ML-hybrid DFT (HSE06) gives Rb2Na2P2W2S13 (space group P2_1/m) a high-frequency relative permittivity of 4.08.

ML-hybrid DFT (HSE06) predicts that CsTlSiSe3 (space group C2/m) has a high-frequency relative permittivity of 4.86.

ML-hybrid DFT (HSE06) predicts that GeSiSe4 (space group P21/c) has a high-frequency relative permittivity of 5.28.

ML-r2SCANh predicts that ZnH18C16SO4 (space group P-1) has a high-frequency relative permittivity of 2.74.

ML-hybrid DFT (HSE06) gives Ca4InBBr2N4 (space group P2_1) a high-frequency relative permittivity of 3.97.

ML-r2SCAN+U and HSE06 predicts that CdCoF5 (space group C2/c) has a high-frequency relative permittivity of 2.52.

ML-hybrid DFT (HSE06) predicts that SrTiO3 (space group Imma) has a high-frequency relative permittivity of 5.13.

ML-DFT (r2SCAN) gives KAg7Ga8O16 (space group C2/m) an optical dielectric constant calculated with r2SCAN of 5.24.

ML-DFT (r2SCAN) predicts that InTaF6 (space group Fm-3m) has an optical dielectric constant calculated with r2SCAN of 2.17.

ML-hybrid DFT (HSE06) gives Na2HfF6 (space group P-3m1) a high-frequency relative permittivity of 2.05.

ML-DFT (r2SCAN) predicts that NaLi5Mn3Se6 (space group P31m) has a high-frequency relative permittivity of 4.70.

ML-hybrid DFT (HSE06) gives MgGa2VO6 (space group P1) a high-frequency relative permittivity of 4.29.